Rough figures, taken from calculations and perturbed at random

{"formula": "wurtzite AlN", "case": "Zr-on-Al substitution and a vacant N site side by side", "xc": "approximate HSE06", "defect-pair binding energy for Zr_Al(0) + v_N(0) → Zr_Al–v_N(0) [eV]": 2.42}
{"formula": "monoclinic HfO2", "sg": "P21/c", "case": "nearest-neighbour pair of substitutional Ba on the Hf site and a vacancy on the O sublattice", "xc": "approximate HSE06", "remark": "the host may rearrange around Ba_Hf(0)", "binding energy (positive if they attract) (between neutral defects) [eV]": 7.64}